{"compound": "La2ZnGeSe5", "space_group": "Cmc21", "method": "ML-HSE06", "predicted VBM–CBM gap [eV]": 1.07}
{"compound": "VLaNaKO5", "space_group": "P4/nmm", "system": "Na_K center, at the chemical potential limit most favorable to the defect", "method": "ML-r2SCAN with HSE06 band edges", "remark": "further charges may be stable", "defect formation energy E^f for a mid-gap Fermi level [eV]": 0.30}
{"compound": "TiN(001) bonded to fluorite-structured ThO2(111)", "method": "ML-r2SCAN+rVV10 with HSE06 band edges", "n-type barrier height [eV]": 1.57}
{"compound": "gallium-lanthanum-antimony-tellurium glass (34 at.% Ga, 26 at.% La, 11 at.% Sb and 29 at.% Te)", "method": "ML-r2SCAN with HSE06's shift", "remark": "a learned potential made the glass; this method failed a lab check", "predicted optical gap E_opt from Tauc extrapolation [eV]": 1.35}
{"compound": "Ni3Ga4Te4Se(11-20)", "space_group": "R3m", "method": "ML-r2SCAN+rVV10", "work function φ [eV]": 4.71}
{"compound": "La45.5O27.3N27.3 glass", "method": "ML-r2SCAN with HSE06's shift", "remark": "a learned potential made the glass; this method failed a lab check", "predicted optical gap E_opt from Tauc extrapolation [eV]": 2.60}
{"compound": "Bi2Mg", "space_group": "P4_12_12", "method": "ML-r2SCAN", "heat of formation [eV per atom]": -0.10}
{"compound": "AgYSrSe2Te", "space_group": "P2_1/c", "method": "ML-r2SCAN", "remark": "without LO-TO splitting", "highest phonon wavenumber at q = 0 (without LO–TO splitting) [cm⁻¹]": 188}
{"compound": "Si32.2Y6.9Ca1.6O24.9N34.4 glass", "method": "ML-r2SCAN", "remark": "a learned potential made the glass", "static dielectric constant": 9.7}
{"compound": "Si-Sc-Y-O glass (cation ratio Si:Sc:Y = 50:42:8)", "method": "an ML model of a learned potential", "density ρ [g/cm3]": 3.11}
{"compound": "La(111) bonded to CrB-structured YSi(111)", "method": "ML-r2SCAN+rVV10", "remark": "this method failed a lab check", "work of separation (WoS) [J/m²]": 2.02}
{"compound": "Zn in Ag at 600 K", "method": "ML-r2SCAN", "Gibbs free energy of grain boundary segregation [eV]": -0.14}